Surrogate-model predictions for real and hypothetical materials (not simulated directly)

Ba3Sc2S6 [P1, No. 1] / ML-DFT (r2SCAN) / birefringence: 0.12
Na3In3TcO8 [R-3c] / ML-hybrid DFT (HSE06) / birefringence: 0.29
AgNaSn2Cl6 [R3, No. 146] / ML-r²SCAN, of the electrons alone, at long wavelengths / birefringence: 0.03
InGa3As2P2 [P-1, No. 2] / ML-DFT (r2SCAN) / birefringence: 0.03
Mg3(BiO3)(OH)3 [P6_3/m, No. 176] / ML-hybrid DFT (HSE06) / birefringence: 0.06
ZrC4O6 [Pnnm] / ML-hybrid DFT (HSE06) / birefringence: 0.16
Hf2O3Te [Cm, No. 8] / ML-r²SCAN+U and HSE06 / birefringence: 0.35
InGeSiP [Pmn21] / ML-r²SCAN, of the electrons alone, at long wavelengths / birefringence: 0.11